All results below come from a machine-learned surrogate that estimates what the named method would give; none is a calculation or measurement. Some random noise has been added.

According to ML-DFT (r2SCAN), the interfacial segregation energy for an extra C atom between lattice sites at the junction of TiIr (relaxed from COD 1523519) and Si(110) (remark: an idealized interface) equals about -3.41 eV.
At the ML-hybrid DFT (HSE06) level, the binding energy (> 0 is attractive) for neutral pair from neutral constituents for an As–F defect pair (As_{Si}–F_{i}) in zinc-blende Si0.5Ge0.5 (F-43m, compositionally ordered alloy) is 1.39 eV.
The pairing energy (neutral pair from neutral constituents, positive if bound) for the P–Cu complex (P_Si–Cu_i) in zinc-blende Si0.5Ge0.5 (F-43m, no. 216, an ordered alloy), according to ML-hybrid DFT (HSE06), is 0.12 eV.
The ML-DFT (r2SCAN) value of the segregation energy per atom (most stable interface position minus a position inside the semiconductor) for a single N atom replacing Ge sitting between the TiGe$_2$ film and the Ge(111) surface (remark: an idealized interface) is -2.73 eV.
Applied to N at an interstitial site where Nb (bcc) meets SiGe(100) (remark: an idealized interface), ML-DFT (r2SCAN) gives the segregation energy (negative when the best interface site is more stable than a site inside the semiconductor) as about -1.60 eV.
The entry for the Cu interstitial next to a Sb atom occupying an O lattice site in bromellite (BeO) records the ML-hybrid DFT (HSE06) pair binding energy (energy cost of separating the pair) for neutral defects as 4.71 eV.
In the case of a pair made of Pd in an interstitial position and Nb substituting for Si in zinc-blende GeSi (alloy in an ordered configuration), the binding energy (energy released on pairing) for neutral defects from ML-hybrid DFT (HSE06) is 0.93 eV.
Turning to an overlayer of Pd(001) on Sr-terminated orthorhombic perovskite-type SrSnO$_3$(010) with 1.2e15 F atoms per square centimetre at the buried interface (remark: not checked against measurements), the ML-DFT (r2SCAN) work of separation amounts to 1.5 J/m².
For the complex formed by B in an interstitial position and vanadium in an interstitial position in sinoite (disilicon dinitride oxide), we find the ML-hybrid DFT (HSE06) E_b (neutral defects, positive means attraction) to be 3.4 eV.
The predicted segregation energy for Te substituting for Si at the buried interface of Sc-covered SiGe(110) (remark: an idealized interface), using ML-DFT (r2SCAN), is -3.4 eV.
The ML-hybrid DFT (HSE06) binding energy (positive if they attract) (between neutral defects) for a Cr–F defect pair (Cr_i–F_Te) in zincblende CdTe is 0.9 eV.
For reference, the ML-DFT (r2SCAN) dopant segregation energy for S occupying one Si site at an interface site in the NbGe$_2$/Si(100) stack (remark: an idealized interface) is about -2.56 eV.
The ML-DFT (r2SCAN) functional places the segregation energy (dopant energy at the best interface site minus that inside the semiconductor) for a substitutional Se atom at the junction of In and Si(110) (remark: an idealized interface) at about -2.0 eV.
